Neural-network predictions for known or invented materials (not simulated directly)

When Pd2NiZnMn4 in Pmm2, #25 is calculated with ML-r²SCAN, the interband contribution to ε2 at 2 eV is 21.
When Zr3Mn3S8 in R-3m, #166 is calculated with ML-r²SCAN, the interband contribution to ε2 at 2 eV is 2.7.
We ran ML-r²SCAN on InMo2 in P-3m1, #164 and found that its interband contribution to ε2 at 2 eV is 25.
When Cu6ScSi2 in C2, #5 is calculated with ML-r²SCAN, the interband contribution to ε2 at 2 eV is 16.
We ran ML-r²SCAN on Sn2InAu3 in I4/mmm, #139 and found that its interband contribution to ε2 at 2 eV is 20.
We ran ML-r²SCAN on Ta6CNa5 in Immm and found that its interband contribution to ε2 at 2 eV is 14.
When EuIn2 in P63/mmc is calculated with ML-r²SCAN, the interband contribution to ε2 at 2 eV is 41.
We ran ML-r²SCAN on VRh2YSi in P4/mmm, #123 and found that its interband contribution to ε2 at 2 eV is 22.
We ran ML-r²SCAN on Sr2Mo3N in Cmmm, #65 and found that its interband contribution to ε2 at 2 eV is 16.
We ran ML-r²SCAN on ordered Sc3Ga0.5Al0.5 in P4/mmm, #123 and found that its interband contribution to ε2 at 2 eV is 15.
We ran ML-r2SCAN+rVV10 on Sr3Pt in Cmcm and found that its interband contribution to ε2 at 2 eV is 9.
We ran ML-r2SCAN+rVV10 on AuRuBiIn2La in P4/mmm, #123 and found that its interband contribution to ε2 at 2 eV is 19.
We ran ML-r²SCAN on Sc2TiPd5 in Pbam and found that its interband contribution to ε2 at 2 eV is 17.
When Sr4CuPd4 in I4/mmm is calculated with ML-r²SCAN, the interband contribution to ε2 at 2 eV is 11.
We ran ML-r²SCAN on Ag5Nb4La in P4/mmm, #123 and found that its interband contribution to ε2 at 2 eV is 18.
We ran ML-r²SCAN on AuLu2Si3 in Fmmm, #69 and found that its interband contribution to ε2 at 2 eV is 23.
We ran ML-r²SCAN on Cr4LaC4 in I4/m, #87 and found that its interband contribution to ε2 at 2 eV is 19.
We ran ML-r²SCAN on Ga4Ag2La3 in C2/m, #12 and found that its interband contribution to ε2 at 2 eV is 19.
When Al2PdSr in Cmcm, #63 is calculated with ML-r²SCAN, the interband contribution to ε2 at 2 eV is 8.
When O2NiGa in P4/mmm, #123 is calculated with ML-r²SCAN, the interband contribution to ε2 at 2 eV is 2.5.
We ran ML-r²SCAN on Mg6Sr6Ba in Immm, #71 and found that its interband contribution to ε2 at 2 eV is 5.3.
We ran ML-r²SCAN on Sn4SrNa2 in C2/c, #15 and found that its interband contribution to ε2 at 2 eV is 23.
We ran ML-r²SCAN on Co4Zn9Mn8Ge3 in C2/m, #12 and found that its interband contribution to ε2 at 2 eV is 21.
We ran ML-r2SCAN+rVV10 on TlFe3O in Cmcm, #63 and found that its interband contribution to ε2 at 2 eV is 20.